{"compound": "ZrIr3/ZnO (0001) contact", "method": "ML-r2SCAN with HSE06 band edges", "remark": "this method failed a lab check", "n-SBH [eV]": -0.66}
{"compound": "SrBi2O4", "space_group": "C2/m", "system": "V_Sr migration, ion charge: 2, path: the easiest", "method": "ML-HSE06 on a learned potential's paths", "activation barrier for hopping [eV]": 0.77}
{"compound": "melt-quenched amorphous Se-Ga-Sb (15 at.% Ga and 7 at.% Sb, balance Se)", "method": "ML-r2SCAN+rVV10", "remark": "a learned potential made the glass", "volumetric mass density [g/cm^3]": 4.59}
{"compound": "ordered Cs2SrPbI1.5Br4.5", "space_group": "P-1", "method": "ML-r2SCAN+rVV10", "formation energy [eV atom⁻¹]": -1.82}
{"compound": "InGaAs (In fraction 0.5)/InAlP (In fraction 0.0625) heterojunction, strained to InP (001)", "method": "ML-HSE06 with spin–orbit coupling", "remark": "this method failed a lab check", "Ev(first layer) - Ev(second layer) [eV]": 0.59}
{"compound": "VNi3/AlGaN2 (0001) contact", "method": "ML-r2SCAN", "interfacial energy [J/m²]": 2.01}
{"compound": "Pbam Bi2Al4O9(100) on P213 FeSi(100), fit 3", "method": "ML-r2SCAN+rVV10", "remark": "this method failed a lab check", "interfacial work of separation [J/m²]": 1.11}
{"compound": "MgSi4C4O", "space_group": "P-3m1", "method": "ML-r2SCAN+rVV10", "estimated band-gap energy [eV]": 2.20}
{"compound": "C2/m As2Te3(201) on Fd-3m Co3O4(100)", "method": "ML-r2SCAN+rVV10", "remark": "this method failed a lab check", "interfacial work of separation [J/m²]": 1.04}
{"compound": "CaCo2O4", "space_group": "P21/m", "method": "ML-r2SCAN+U", "remark": "without LO-TO splitting", "highest phonon wavenumber at q = 0 (without LO–TO splitting) [cm^-1]": 661}
{"compound": "ZrTe2/ML BiOBr contact", "method": "ML-r2SCAN+rVV10 with HSE06 band edges", "remark": "this method failed a lab check", "n-SBH [eV]": 0.13}
{"compound": "Sr6HfPt2SeO11", "space_group": "P-1", "method": "ML-r2SCAN", "conduction-band effective mass [m0]": 1.28}
{"compound": "Ta (111)/ML WSSe (Se side down) contact", "method": "ML-r2SCAN+rVV10", "work of adhesion W_adh for rigid separation [J/m²]": 1.20}
{"compound": "melt-quenched amorphous TiMgSrON (24.1 at.% Ti, 8.9 at.% Mg, 5.8 at.% Sr, 57.5 at.% O and 3.7 at.% N)", "method": "ML-r2SCAN with HSE06's shift", "remark": "a learned potential made the glass; this method failed a lab check", "estimated optical band gap (Tauc) [eV]": 4.01}
{"compound": "Fr2RbAsF6", "space_group": "Fm-3m", "method": "ML-r2SCAN", "hole effective mass [m0]": 4.5}
{"compound": "cubic Au (100) deposited on orthorhombic CdP2 (100)", "method": "ML-r2SCAN+rVV10", "remark": "this method failed a lab check", "interfacial work of separation [J/m²]": 1.38}
{"compound": "KPb3InO8", "space_group": "Cm", "method": "ML-HSE06", "estimated band-gap energy [eV]": 1.85}
{"compound": "amorphous SiO2/HfO2 with an oxide layer of 75% Ce and 25% Gd", "method": "ML-r2SCAN", "remark": "a learned potential made the glass; this method failed a lab check; the HfO2 is largely crystalline", "ΔVT [V]": -0.478}
{"compound": "La4SmN5", "space_group": "I4", "method": "ML-r2SCAN", "hole effective mass [m0]": 0.76}
{"compound": "amorphous Al44Si43Sc13 oxynitride with 12% N", "method": "ML-r2SCAN", "remark": "a learned potential made the glass", "ΔEf [eV atom⁻¹]": -2.84}
{"compound": "FeInCrF6", "space_group": "C2", "method": "ML-r2SCAN+U", "remark": "without LO-TO splitting", "highest phonon wavenumber at q = 0 (without LO–TO splitting) [cm^-1]": 506}
{"compound": "KInAl2Te4", "space_group": "I422", "method": "ML-r2SCAN", "shear modulus [GPa]": 13.7}
{"compound": "orthorhombic ZrPtGe (001) deposited on tetragonal WSi2 (001)", "method": "ML-r2SCAN+rVV10", "remark": "this method failed a lab check", "interfacial work of separation [J/m²]": 3.54}
{"compound": "Au alloyed with Li (T = 650 K)", "method": "ML-r2SCAN", "ΔG_seg at grain boundaries [eV]": -0.08}
{"compound": "Fe2MoO6", "space_group": "Pbcn", "system": "neutral oxygen-site vacancy, in the oxygen-rich limit", "method": "ML-r2SCAN+U", "E_f [eV]": 3.04}
{"compound": "SnIrSe", "space_group": "P21", "system": "tin-site vacancy", "method": "ML-r2SCAN+rVV10 with HSE06 band edges", "remark": "further charges may be stable", "acceptor ionization energy (0/−) [eV]": 0.61}
{"compound": "melt-quenched amorphous hafnium silicon oxide (Hf0.6Si0.4O2)", "method": "ML-r2SCAN+rVV10", "remark": "a learned potential made the glass", "energy of formation [eV atom⁻¹]": -3.38}
{"compound": "(013)-oriented ZnAu surface", "space_group": "Pnma", "method": "ML-r2SCAN+rVV10", "WF [eV]": 4.72}
{"compound": "RaIn4Te7", "space_group": "Pc", "method": "ML-HSE06", "estimated band-gap energy [eV]": 1.66}
{"compound": "Sb(0001) on ZrSi(111) (FeB structure)", "method": "ML-r2SCAN+rVV10", "remark": "this method failed a lab check", "interfacial work of separation [J/m²]": 0.98}
{"compound": "LuMn3Mg4Ge3Si", "space_group": "P-6m2", "method": "ML-r2SCAN", "resistivity ρ at 300 K [μΩ·cm]": 71}
{"compound": "CaP2O6", "space_group": "P1", "system": "O vacancy", "method": "ML-HSE06", "remark": "further charges may be stable", "acceptor ionization energy (0/−) [eV]": 6.21}